Estimates, from a fitted model

For each compound: ML-estimated band gap [eV]; ML-estimated H_V [GPa]; ML-estimated Debye temperature [K]; ML-estimated high-frequency dielectric constant
BaCu0.2Pd0.8SeF: 1.4 2.49 230 5.6
Ge0.4O2Sn0.6: 3.9 13.2 610 3.90
SrNd2PdO6: 1.8 8.3 390 5.0
Cd2In3Cu3S7.6O0.4: 1.6 2.48 250 6.6
Sn4SeBr6: 2.5 0.51 140 6.8
BaYb2O4: 4.4 7.4 350 3.94
POs0.95Si0.05S: 1.4 13.6 480 14.1
Te0.96S0.04: 0.41 0.74 150 24.0
Sr3.99Eu0.01Al14O25: 6.3 9.2 570 2.73
LiBi3PbS6: 0.79 0.99 200 13.3
In1.4Ga0.6CdSe4: 2.0 2.01 200 6.6
Al0.92Ga0.08As: 2.2 5.8 380 8.3
EuNaAlSe3: 2.4 1.75 200 4.52
LiCs2CdCl6: 4.6 1.08 180 2.90
Zn0.08Co0.92Br2: 3.7 1.29 150 3.97
Ga2GeS: 1.5 4.47 320 10.1